Machine-learning estimates, not calculations

Task: estimate the surrogate r2SCAN meta-GGA result for Pd$_\text{i}$ diffusion in garnet YAG (charge state +3).
Answer: migration barrier 1.03 eV

Task: estimate the ML-estimated r2SCAN meta-GGA result for Vac$_\text{P}$-mediated Si$_\text{P}$ diffusion in zinc blende gallium phosphide (charge state -2).
Answer: migration barrier 2.88 eV

Q: What does estimated r2SCAN meta-GGA give for Co$_\text{i}$ diffusion in zinc blende ZnS (charge state +1)?
A: The migration barrier is 0.6 eV.

Q: What does surrogate r2SCAN meta-GGA give for Vac$_\text{Si}$-mediated Ru$_\text{Si}$ diffusion in orthorhombic nickel monosilicide?
A: The migration barrier is 1.92 eV.

Task: estimate the estimated HSE06 hybrid DFT result for Au$_\text{i}$ diffusion in tetragonal zirconia (charge state +1).
Answer: migration barrier 1.53 eV

Q: What does ML-estimated HSE06 hybrid DFT give for Re$_\text{i}$ diffusion in tetragonal tin monoxide (charge state +2)?
A: The migration barrier is 1.27 eV.

Task: estimate the surrogate HSE06 hybrid DFT result for Te$_\text{i}$ diffusion in wurtzite beryllium oxide (charge state -2).
Answer: migration barrier 2.02 eV

Q: What does surrogate HSE06 hybrid DFT give for Vac$_\text{O}$-mediated P$_\text{O}$ diffusion in α-quartz silica (charge state -1)?
A: The migration barrier is 4.97 eV.

Q: What does surrogate r2SCAN meta-GGA give for S$_\text{i}$ diffusion in wurtzite gallium nitride (charge state +2)?
A: The migration barrier is 1.28 eV.

Q: What does ML-estimated r2SCAN meta-GGA give for Vac$_\text{Si}$-mediated F$_\text{Si}$ diffusion in 3C-silicon carbide (charge state -1)?
A: The migration barrier is 5.79 eV.

Q: What does surrogate r2SCAN meta-GGA give for Pt migration by the interstitial mechanism in YOF (space group R-3m) (rhombohedral, charge 0)?
A: The migration barrier is 1.43 eV.

Task: estimate the ML-r2SCAN meta-GGA result for P$_\text{i}$ diffusion in θ-alumina (charge state +1).
Answer: migration barrier 0.54 eV